Machine-learning estimates for materials that may not exist:

At the ML-r2SCAN meta-GGA level, amorphous Si63Y21Mg16 oxide (remark: a learned potential made the glass) shows a predicted band gap including tail states of 4.63 eV.
According to ML-r²SCAN+D3, amorphous Ge11Sb4Te85 (remark: a learned potential made the glass) has a predicted Eg excluding tail states of 0.89 eV.
At the ML-HSE06 hybrid DFT level, Sr0.54Si0.46O0.97N0.32 glass (remark: a learned potential made the glass) shows a predicted band gap including tail states of 3.74 eV.
According to ML-HSE06 hybrid DFT, amorphous Ga23Sb25Si11Se41 (remark: a learned potential made the glass) has a predicted Eg excluding tail states of 1.81 eV.
At the ML-HSE06 hybrid DFT level, amorphous Sr58Si42 oxide (remark: a learned potential made the glass) shows a predicted band gap including tail states of 5.10 eV.
At the ML-HSE06 hybrid DFT level, Si0.52Mg0.34Ta0.14O1.19N0.36 glass (remark: a learned potential made the glass) shows a predicted band gap including tail states of 4.11 eV.
According to ML-r2SCAN meta-GGA, amorphous As52Ni36La12 oxide (remark: a learned potential made the glass) has a predicted band gap including tail states of 3.24 eV.
At the ML-HSE06 hybrid DFT level, Si0.92Mg0.08O1.35N0.38 glass (remark: a learned potential made the glass) shows a predicted band gap including tail states of 4.81 eV.
According to ML-r²SCAN+D3, Te36Ge35Ga19Se10 glass (remark: a learned potential made the glass) has a predicted Eg excluding tail states of 1.21 eV.
At the ML-r²SCAN+D3 level, amorphous Sb25Te69S6 (remark: a learned potential made the glass) shows a predicted Eg excluding tail states of 0.88 eV.
At the ML-HSE06 hybrid DFT level, SiO2-Sc2O3-Ta2O5 glass (20.4 mol% Sc2O3 and 15.6 mol% Ta2O5, balance SiO2) (remark: a learned potential made the glass) shows a predicted band gap including tail states of 5.23 eV.
According to ML-r2SCAN meta-GGA, Al0.51Te0.33La0.16O1.17N0.33 glass (remark: a learned potential made the glass) has a predicted band gap including tail states of 2.44 eV.
At the ML-r2SCAN meta-GGA level, Y0.5Si0.29Ta0.21O1.01N0.57 glass (remark: a learned potential made the glass) shows a predicted band gap including tail states of 3.01 eV.
At the ML-HSE06 hybrid DFT level, Se49As33Te18 glass (remark: a learned potential made the glass) shows a predicted Eg excluding tail states of 1.86 eV.
At the ML-HSE06 hybrid DFT level, amorphous As26Sb37Ge6S20Te11 (remark: a learned potential made the glass) shows a predicted Eg excluding tail states of 1.46 eV.
At the ML-HSE06 hybrid DFT level, Se59Si23Te13Sb5 glass (remark: a learned potential made the glass) shows a predicted Eg excluding tail states of 2.34 eV.
At the ML-r²SCAN+D3 level, amorphous Si16As9Sb10Te23S42 (remark: a learned potential made the glass) shows a predicted Eg excluding tail states of 1.69 eV.
At the ML-r2SCAN meta-GGA level, amorphous Co70Al16Sr14 oxide (remark: a learned potential made the glass) shows a predicted band gap including tail states of 2.79 eV.
According to ML-HSE06 hybrid DFT, amorphous Si69Al20Ta11 oxide (remark: a learned potential made the glass) has a predicted band gap including tail states of 5.19 eV.
At the ML-HSE06 hybrid DFT level, Y2O3-Al2O3 glass (35 mol% Al2O3, balance Y2O3) (remark: a learned potential made the glass) shows a predicted band gap including tail states of 5.04 eV.
According to ML-r2SCAN meta-GGA, SiO2-Sc2O3-SrO-TiO2 glass (24.2 mol% Sc2O3, 17.4 mol% SrO and 8.7 mol% TiO2, balance SiO2) (remark: a learned potential made the glass) has a predicted band gap including tail states of 3.65 eV.
At the ML-r2SCAN meta-GGA level, SiO2-MgO-SrO-Al2O3 glass (27.4 mol% MgO, 11.6 mol% SrO and 5.3 mol% Al2O3, balance SiO2) (remark: a learned potential made the glass) shows a predicted band gap including tail states of 4.36 eV.
At the ML-HSE06 hybrid DFT level, amorphous Si65Ti35 oxide (remark: a learned potential made the glass) shows a predicted band gap including tail states of 4.72 eV.
At the ML-HSE06 hybrid DFT level, S45As44Ge11 glass (remark: a learned potential made the glass) shows a predicted Eg excluding tail states of 2.35 eV.